| Crystal | Space group | System | Theory | Remark | Result |
|---|---|---|---|---|---|
| interface between CaPt and a-SiO2 | - | - | ML-r2SCAN | a learned potential made the glass | unrelaxed interfacial separation energy per unit area 1.70 J m-2 |
| monoclinic Sr2LaYO6 | P21/c, #14 | (1 1 -3)-oriented surface | ML-r2SCAN | - | ionization potential (IP) 4.74 eV |
| 1L-PtSe2/ZrN(100) interface | - | - | ML-r2SCAN+rVV10 | - | unrelaxed separation energy per unit area 1.64 J m-2 |
| CaTiSi2O7 | Cmcm | Si and Ti on each other's sites, charge: 0 | ML-r2SCAN | - | formation energy of a pair of neighbouring anti-site defects 2.39 eV |
| tetragonal TaW3Si8 | P4/mmm, #123 | - | ML-r2SCAN | - | E_f -0.30 eV/atom |
| monoclinic BeCN2 | C2/c, #15 | - | ML-r2SCAN | - | hole effective mass 1.28 m0 |
| monoclinic Rb2AuAsS4 | P21/m, #11 | Rb antisite on the As site | ML-HSE06 | further charges may be stable | donor level (1+/0) above Ev 0.51 eV |
| monoclinic BiScS3 | P21/m, #11 | F dopant on a S site | ML-r2SCAN+rVV10 with HSE06 band edges | further charges may be stable | donor level (1+/0) above Ev 1.68 eV |